# Estimates from a network trained on simulations for real and hypothetical materials

- Pt₂AlSb (P2₁/m): ML-r²SCAN reflectance (550 nm) 53.5 %
- Ca₉Cr₃CuPd₃Au₆ (Cmmm): ML-r²SCAN reflectance (550 nm) 55.1 %
- RuMgAl6 (Cmmm): ML-r²SCAN reflectance (550 nm) 61.2 %
- La2AgSn7Sb (P4/mmm): ML-r²SCAN reflectance (550 nm) 68.3 %
- CaNi₄P₂ (R3̄m): ML-r²SCAN reflectance (550 nm) 51.0 %
- Zr₆BiSb₈Pd₉ (P6₄22): ML-r²SCAN reflectance (550 nm) 51.0 %
- ZrCa₃Al₉ (R32): ML-r²SCAN reflectance (550 nm) 59.3 %
- Pd₂NSi (Pc): ML-r²SCAN reflectance (550 nm) 42.3 %
- Mn₃Ti₂Au₆ (I4/mmm): ML-r²SCAN reflectance (550 nm) 50.5 %
- NbVGa₂ (P4/mmm): ML-r²SCAN reflectance (550 nm) 52.7 %
- AgNiSe4 (P2/m): ML-r²SCAN reflectance (550 nm) 56.1 %
- Ca₂IrAgGe₄ (Amm2): ML-r²SCAN reflectance (550 nm) 42.6 %